None of the values below was calculated or measured; each is a machine-learned estimate of what the named method would yield. Some random noise has been added.

The short answer is that the estimated r2SCAN+rVV10 relaxed separation energy per unit area for a film of Zn(0001) on MoSi2(110) (molybdenum disilicide structure) with 5.7e14 atoms/cm² of Cr at the interface (remark: this method has passed no lab check, and failed one on pairs that react) is 3.1 J/m2.
As for SnO2(101) (rutile structure) coated with Sn(100), with C at an areal density of 6.4 nm^-2 at the boundary (remark: not checked against measurements), the relaxed adhesion energy (work per area to split the interface, minimized over which surface keeps the impurity) with estimated r2SCAN comes out at about 0.0 J/m².
With estimated r2SCAN, the relaxed film-substrate work of separation for rutile-type OsO2(101) coated with Rh(111), with 1.3e15 atoms/cm² of N at the boundary (remark: not checked against measurements) is about 0.3 J/m2.
In estimated r2SCAN, the interfacial work of separation associated with a layer of Co(0001) on a substrate of rock salt-type TiN(110) with an amount of B equivalent to 0.17 ML sandwiched between them (remark: not checked against measurements) is about 4.10 J/m².
In estimated r2SCAN+rVV10, the work of separation after relaxation associated with the In(101)/Ti5Si3(10-10) (Mn5Si3 structure) boundary decorated with 9.7e14 Mn atoms per square centimetre (remark: this method has passed no lab check, and failed one on pairs that react) is about 2.94 J/m2.
The estimated r2SCAN functional places the interfacial work of separation (both surfaces relaxed, impurity retained by the one that binds it more strongly) for the interface between Nb(110) and PtCoO2(01-12) (delafossite structure) containing 1.4e15 atoms/cm² of B (remark: not checked against measurements) at 2.1 J/m2.
In the estimated r2SCAN+rVV10 description of Fe(110) on α-MoB-type MoB(112) with 6.9e14 Mn atoms per square centimetre between them (remark: this method has passed no lab check, and failed one on pairs that react), the work of separation after relaxation is about 5.3 J/m2.
This section concerns the interface between Al(111) and LaB6(111) (calcium hexaboride structure) containing an amount of S equivalent to 0.85 ML (remark: not checked against measurements), whose relaxed work of separation (cost per unit area of detaching the film, with the impurity on the more favourable face) in estimated r2SCAN is about 0.95 J/m2.
The relaxed separation work (lower of the values for leaving the impurity on the film or on the substrate) obtained with estimated r2SCAN for Sb(0001) bonded to W2C(111) (ζ-Fe2N structure) with 5.4e14 atoms/cm² of Zr in between (remark: not checked against measurements) is about 2.62 J/m2.
The impurity-modified work of separation obtained with estimated r2SCAN for V(110) in contact with rock salt-type NaF(001) across an interface containing 0.10 ML of F (remark: not checked against measurements) is 0.44 J/m².
Our estimated r2SCAN+rVV10 estimate of the interfacial work of separation (both surfaces relaxed, impurity retained by the one that binds it more strongly) for an interface holding 5.2e14 atoms/cm² of B between Rh(111) and TiO2(110) (rutile structure) (remark: this method failed a lab check: a work of adhesion's change between two substrates) is about 2.04 J/m2.
